Surrogate-model predictions

{"compound": "SiC", "system": "Nb substituting C and migrating via a C vacancy with charge 0, 3C", "method": "estimated r2SCAN", "migration enthalpy [eV]": 5.57}
{"compound": "HfZrO4", "space_group": "Pc", "system": "nearest-neighbour pair of the C_O substitutional defect and substitutional Ca on the Zr site, an ordered alloy", "method": "estimated HSE06", "equilibrium binding energy at the conduction band's bottom [eV]": -1.22}
{"compound": "monoclinic ZrO2", "system": "Cl atom at an interstitial site carrying total charge +3", "method": "ML-predicted r2SCAN", "long-range migration barrier [eV]": 2.38}
{"compound": "zinc-blende GaAs", "system": "In on Ga's site next to interstitial Ni", "method": "estimated HSE06", "remark": "shallow levels aren't counted", "+2/+1 thermodynamic level (from VBM) [eV]": 0.01}
{"compound": "Al2O3", "space_group": "C2/m", "system": "As on O moving with a neighbouring V_O carrying total charge +1, θ-phase", "method": "estimated r2SCAN", "energy barrier for diffusion (excluding formation) [eV]": 2.68}
{"compound": "sinoite (Si2N2O)", "system": "nearest-neighbour pair of the Hf_Si substitutional defect and P at a site normally held by O", "method": "ML-estimated HSE06", "remark": "shallow levels aren't counted", "location of ε(+4/+3) above the valence band edge [eV]": 0.55}
{"compound": "diamond cubic Si", "space_group": "Fd-3m", "system": "single As atom replacing Si directly beside B occupying one Si site", "method": "estimated HSE06", "neutral complex dissociation energy [eV]": 1.51}
{"compound": "monoclinic HfO2", "system": "K in place of one Hf atom next to a Re atom occupying a Hf site", "method": "ML-HSE06", "remark": "shallow levels aren't counted", "transition level above valence band (+2/+1) [eV]": 0.96}